# Values estimated by a neural network for possibly hypothetical materials (not calculations)

* Cu<sub>14</sub>Ni<sub>4</sub>Pd<sub>12</sub>RuW in P4/mmm: ML-DFT (r2SCAN) electronic DOS at the Fermi energy 0.590 per eV per atom
* BaYAl<sub>4</sub> in P2/m: ML-DFT (r2SCAN) electronic DOS at the Fermi energy 0.524 per eV per atom
* TiMn in P2<sub>1</sub>/m: ML-DFT (r2SCAN) electronic DOS at the Fermi energy 0.82 per eV per atom
* Ba<sub>11</sub>Pd<sub>4</sub>Bi<sub>9</sub> in P-62m: ML-DFT (r2SCAN) electronic DOS at the Fermi energy 0.445 per eV per atom
* VNb<sub>2</sub>PtN in P4/mmm: ML-DFT (r2SCAN) electronic DOS at the Fermi energy 0.580 per eV per atom
* Pt<sub>2</sub>NiSi in I-4m2: ML-DFT (r2SCAN) electronic DOS at the Fermi energy 0.506 per eV per atom
* Sc8SbZn2 in C2/m: ML-DFT (r2SCAN) electronic DOS at the Fermi energy 0.673 per eV per atom
* Mg3Au2Sn in P4/mmm: ML-DFT (r2SCAN) electronic DOS at the Fermi energy 0.310 per eV per atom